Machine-learning estimates, not calculations

Sn migration by the vacancy mechanism in SiC (space group P63mc) (4H, on Si's site, paired with a vacancy of Si, charge +2) was studied in surrogate r2SCAN, where its kinetic barrier to long-range diffusion equals 5.81 eV.
Within ML-estimated HSE06, the nearest-neighbour configuration of one I atom in place of a host O atom and Ta on the Zr sublattice in monoclinic ZrO2 (remark: shallow levels aren't counted) is found to have an energy of the 0/-1 transition above the valence band top of 4.72 eV.
A nearest-neighbor pair of substitutional Si on the Al sublattice and S at an O site in α-Al2O3 (space group R-3c) was studied in ML-estimated HSE06, where its binding energy (positive if they attract) (Fermi level at the conduction band's bottom) equals 1.15 eV.
Within ML-HSE06, a single Ca atom replacing Hf and the Se_O substitutional defect side by side in m-HfO2 is found to have a binding energy of the complex formed via Ca_Hf(0) + Se_O(+6) → Ca_Hf–Se_O(+6) of 2.15 eV.
Within estimated HSE06, P occupying one Si site immediately neighbouring a single C interstitial in diamond cubic Si (space group Fd-3m) (remark: shallow levels aren't counted) is found to have a location of ε(0/-1) above the valence band edge of 0.89 eV.